Estimated by a model fitted to DFT

P6₃/mcm Ta₅N₆(0001) deposited on Pbcn V₂C(010)
functional: ML-estimated r2SCAN+rVV10
work of separation: 3.31 J/m²

Fd3̄m LaNi₂(100) deposited on I4/m Nb₅Se₄(100)
functional: ML-estimated r2SCAN+rVV10
work of separation: 1.45 J/m²

F4̄3m SiGe(110) deposited on Pnma Sb₂S₃(101)
functional: ML-estimated r2SCAN+rVV10
work of separation: 0.95 J/m²

P63/mmc Ti2AlN(0001) on C2/c BiVO4(11-1)
functional: ML-estimated r2SCAN+rVV10
remark: this method failed a lab check: work of separation
work of separation: 3.95 J/m²

Cmcm ScSi(010) deposited on R3̄m YOF(0001)
functional: ML-estimated r2SCAN+rVV10
remark: this method failed a lab check: work of separation
work of separation: 0.68 J/m²

Fm3̄m Cu(111) deposited on Immm Na₂PtO₂(010)
functional: ML-estimated r2SCAN+rVV10
remark: this method failed a lab check: work of separation
work of separation: 1.36 J/m²

Pm-3m HoTl(110) on P63/mmc Zr2InN(10-10)
functional: ML-estimated r2SCAN+rVV10
work of separation: 1.64 J/m²

Os(0001) on a CaWO₄(112) substrate
functional: ML-estimated r2SCAN+rVV10
remark: this method failed a lab check: a work of adhesion's change between two substrates
work of separation: 0.89 J/m²

Pm3̄m MgPd(111) deposited on P4/mmm TiAl(101)
functional: ML-estimated r2SCAN+rVV10
work of separation: 3.17 J/m²

Pnma NiSi(011) deposited on Fm3̄m CaO(100)
functional: ML-estimated r2SCAN+rVV10
remark: this method failed a lab check: work of separation
work of separation: 1.51 J/m²

Fd-3m PrMg2(110) on Im-3m Li(110)
functional: ML-estimated r2SCAN+rVV10
work of separation: 1.33 J/m²

CoAl(110) on a Bi₂O₃(010) substrate
functional: ML-estimated r2SCAN+rVV10
remark: this method failed a lab check: a work of adhesion's change between two substrates
work of separation: 1.16 J/m²

Pm3̄m YbIn(110) deposited on Pm3̄n Mo₃Ga(100)
functional: ML-estimated r2SCAN+rVV10
work of separation: 2.8 J/m²

AgMg(110) on a Ti-terminated Ti₅Si₃(101̄1) substrate
functional: ML-estimated r2SCAN+rVV10
remark: this method has passed no lab check, and failed one on pairs that react
work of separation: 2.32 J/m²

C2/m TiO(201) deposited on P4/nmm LaSF(001)
functional: ML-estimated r2SCAN+rVV10
remark: this method failed a lab check: work of separation
work of separation: 1.54 J/m²

Pm3̄m NbRh₃(110) deposited on I4̄2d CuInS₂(110)
functional: ML-estimated r2SCAN+rVV10
remark: this method failed a lab check: work of separation
work of separation: 3.17 J/m²

P6₃/mmc Tc(0001) deposited on P6₃/mmc Ti₂InN(101̄0)
functional: ML-estimated r2SCAN+rVV10
work of separation: 2.55 J/m²

P6₃/mmc AuSn(101̄0) deposited on P6/mmm NbB₂(101̄1)
functional: ML-estimated r2SCAN+rVV10
work of separation: 1.5 J/m²

Pnma Pt2Ge3(100) on R-3m PtCoO2(01-12)
functional: ML-estimated r2SCAN+rVV10
work of separation: 2.21 J/m²

Pm3̄m ThTe(100) deposited on P6/mmm LaGa₂(101̄2)
functional: ML-estimated r2SCAN+rVV10
work of separation: 2.83 J/m²

Pnma PtSi(101) deposited on Pm3̄m YbPd(111)
functional: ML-estimated r2SCAN+rVV10
work of separation: 3.06 J/m²

C2/m Pt₃Si(101̄) deposited on P2₁/c LaTaO₄(001)
functional: ML-estimated r2SCAN+rVV10
remark: this method failed a lab check: work of separation
work of separation: 1.64 J/m²

P63/mmc Ti(10-10) on P4/mmm CoPt(001)
functional: ML-estimated r2SCAN+rVV10
work of separation: 5.71 J/m²

P4/nmm PrOCl(001) deposited on P4mm BaTiO₃(110)
functional: ML-estimated r2SCAN+rVV10
work of separation: 0.77 J/m²